Predictions of a model fitted to DFT for real and hypothetical materials.

- ordered Mg1.5Zn0.5NF in #28: ML-HSE06 hybrid DFT estimated direct band gap 3.07 eV
- Mg0.25Cd0.75Te/Zn0.125Mg0.875S0.0625Te0.9375 heterostructure (substrate: CdTe(001)): ML-HSE06 with spin–orbit coupling estimated energy gap of Zn0.125Mg0.875S0.0625Te0.9375 2.59 eV
- stillwellite-type PbBPO5: ML-r2SCAN meta-GGA cell volume per atom 11.8 Å^3/atom
- ordered NiHf0.5Ti0.5O3 in #14: ML-r2SCAN meta-GGA zero-point energy (ZPE) 65.5 meV per atom
- Ba2PtAu2 in #12: ML-r2SCAN meta-GGA phonon contribution to the Helmholtz free energy (T = 1000 K) -603 meV per atom
- Y2InSbO7 in #74: ML-r2SCAN+U and HSE06 IIR of the strongest band 1438 km/mol
- La4Sm2IrRuO12 in C2/m: ML-r2SCAN meta-GGA cohesive energy 6.63 eV/atom
- Pd3Zn23 in #6: ML-r2SCAN meta-GGA ε2^inter(2 eV) 30.1
- Sr4Sb2O9 in #176: ML-r2SCAN meta-GGA bulk modulus B 88 GPa
- KSbCl4 in #12: ML-r2SCAN with spin–orbit coupling r²SCAN bandgap including SOC 3.27 eV
- Pd3GeBi2 in #36: ML-r2SCAN meta-GGA ε2^inter(1.5 eV) 34.7
- Ni23CuSn4Ge2TeSe3 in #99: ML-r2SCAN meta-GGA highest magnetic moment on any atom 0.251 μB
- TiCdGa2Ni2O9 in #62: ML-r2SCAN meta-GGA cell volume per atom 10.4 Å^3/atom
- Cs3Np2TlF12 in #162: ML-r2SCAN shifted to the HSE06 gap photon energy at which the direct absorption coefficient reaches 1 μm⁻¹ 4.56 eV
- Y12Ni5Al in #65: ML-r2SCAN meta-GGA atomisation energy per atom including spin-orbit effects 4.47 eV/atom
- Ra2MnSi2O7 in #1: ML-r2SCAN+U highest spin moment in any atom-centred sphere 4.10 μB